ML-r2SCAN+rVV10 predicts that melt-quenched amorphous Nb–Se (16 at.% Nb and 84 at.% Se) (remark: a learned potential made the glass) has an E of 17.1 GPa. ML-r2SCAN+rVV10 gives melt-quenched amorphous Zr-Hf-Si-Na-O-N (cation ratio Zr:Hf:Si:Na = 37:29:17:17, N/(N+O) = 0.3) (remark: a learned potential made the glass) an E of 121 GPa. ML-r2SCAN+rVV10 predicts that amorphous Sb37Ti18Se33S12 (remark: a learned potential made the glass) has an E of 31.2 GPa. ML-r2SCAN+rVV10 predicts that amorphous Si66Ti26B8 oxide (remark: a learned potential made the glass) has an E of 60 GPa. ML-r2SCAN+rVV10 gives amorphous B46H29C15N10 at 2.352 g/cm³ (remark: a learned potential made the glass) an E of 305 GPa. ML-r2SCAN gives melt-quenched amorphous Cr–Si (18 at.% Cr and 82 at.% Si) (remark: a learned potential made the glass; the modulus is about 15% above a fully relaxed glass's) an E of 113 GPa. ML-r2SCAN+rVV10 predicts that amorphous Ag82Zn18 oxide (remark: a learned potential made the glass) has an E of 60 GPa. ML-r2SCAN+rVV10 predicts that melt-quenched amorphous Si-K-Y-O-N (cation ratio Si:K:Y = 60:23:17, N/(N+O) = 0.16) (remark: a learned potential made the glass) has an E of 68 GPa. ML-r2SCAN+rVV10 predicts that melt-quenched amorphous Si-Al-Y-Zr-O-N (cation ratio Si:Al:Y:Zr = 57:20:18:5, N/(N+O) = 0.3) (remark: a learned potential made the glass) has an E of 128 GPa. ML-r2SCAN+rVV10 predicts that melt-quenched amorphous NbGeOx (Nb:Ge = 80:20) (remark: a learned potential made the glass) has an E of 61 GPa. ML-r2SCAN+rVV10 predicts that amorphous Zr46La37Nb17 oxide (remark: a learned potential made the glass) has an E of 103 GPa. ML-r2SCAN+rVV10 predicts that melt-quenched amorphous Sr₀.₅₅Zr₀.₄₅Ox (remark: a learned potential made the glass) has an E of 77 GPa. ML-r2SCAN+rVV10 gives melt-quenched amorphous Y₀.₅₈Si₀.₂₇Ta₀.₁₅Ox (remark: a learned potential made the glass) an E of 101 GPa. ML-r2SCAN+rVV10 gives melt-quenched amorphous Ge–P–Se (24 at.% Ge, 15 at.% P and 61 at.% Se) (remark: a learned potential made the glass) an E of 16.8 GPa. ML-r2SCAN+rVV10 predicts that melt-quenched amorphous Si-Mg-O-N (cation ratio Si:Mg = 94:6, N/(N+O) = 0.25) (remark: a learned potential made the glass) has an E of 108 GPa. ML-r2SCAN+rVV10 predicts that melt-quenched amorphous Pb₀.₃₁Y₀.₃Zr₀.₂₇Si₀.₁₂Ox (remark: a learned potential made the glass) has an E of 72 GPa. ML-r2SCAN+rVV10 gives melt-quenched amorphous GaSnZnOx (Ga:Sn:Zn = 80:15:5) (remark: a learned potential made the glass) an E of 123 GPa. ML-r2SCAN+rVV10 gives amorphous La64Al27Si9 oxide (remark: a learned potential made the glass) an E of 85 GPa. ML-r2SCAN+rVV10 predicts that melt-quenched amorphous Zn-Si-O-N (cation ratio Zn:Si = 52:48, N/(N+O) = 0.27) (remark: a learned potential made the glass) has an E of 104 GPa. ML-r2SCAN+rVV10 gives melt-quenched amorphous Si-Al-O-N (cation ratio Si:Al = 95:5, N/(N+O) = 0.29) (remark: a learned potential made the glass) an E of 118 GPa. ML-r2SCAN gives amorphous W73B23Co4 (remark: a learned potential made the glass; the modulus is about 15% above a fully relaxed glass's) an E of 262 GPa. ML-r2SCAN+rVV10 predicts that amorphous Al51Mg49 oxynitride with 30% N (remark: a learned potential made the glass) has an E of 149 GPa. ML-r2SCAN+rVV10 predicts that melt-quenched amorphous Si₀.₁₅₄C₀.₆₇₉N₀.₁₆₇:H (22 at.% H, density 1.893 g/cm³) (remark: a learned potential made the glass) has an E of 111 GPa. ML-r2SCAN+rVV10 gives melt-quenched amorphous Ta₀.₆₇Al₀.₃₃Ox (remark: a learned potential made the glass) an E of 98 GPa. ML-r2SCAN+rVV10 predicts that melt-quenched amorphous Zr-Al-Si-Hf-O-N (cation ratio Zr:Al:Si:Hf = 45:26:19:10, N/(N+O) = 0.36) (remark: a learned potential made the glass) has an E of 149 GPa. ML-r2SCAN+rVV10 predicts that melt-quenched amorphous GaTiOx (Ga:Ti = 76:24) (remark: a learned potential made the glass) has an E of 112 GPa. ML-r2SCAN+rVV10 gives a-Sn–Ni–Si–C (76 at.% Sn, 7 at.% Ni, 8 at.% Si and 9 at.% C, density 1.938 g/cm³) (remark: a learned potential made the glass) an E of 54 GPa. ML-r2SCAN+rVV10 gives melt-quenched amorphous Bi₀.₇₃Mg₀.₂₇Ox (remark: a learned potential made the glass) an E of 50.2 GPa. ML-r2SCAN+rVV10 gives melt-quenched amorphous Si₀.₄₃Al₀.₃₁Sc₀.₂₆Ox (remark: a learned potential made the glass) an E of 96 GPa. ML-r2SCAN+rVV10 predicts that melt-quenched amorphous Zn–Te–S (15 at.% Zn, 32 at.% Te and 53 at.% S) (remark: a learned potential made the glass) has an E of 21.8 GPa. ML-r2SCAN+rVV10 predicts that melt-quenched amorphous Al₀.₆₅Hf₀.₂₂La₀.₁₃Ox (remark: a learned potential made the glass) has an E of 133 GPa. ML-r2SCAN+rVV10 predicts that melt-quenched amorphous Zn₀.₆₅P₀.₃₅Ox (remark: a learned potential made the glass) has an E of 71 GPa.